Q: What does ML-r2SCAN+rVV10 give for trigonal Y4Mg8Ni5Pd (P-3m1, no. 164)?
A: The electrical resistivity times electron MFP is 16.4 ×10⁻¹⁶ Ω m².

Q: What does ML-r2SCAN give for rhombohedral YRhPd2Ga4 (R-3m, no. 166)?
A: The electrical resistivity times electron MFP is 14.6 ×10⁻¹⁶ Ω m².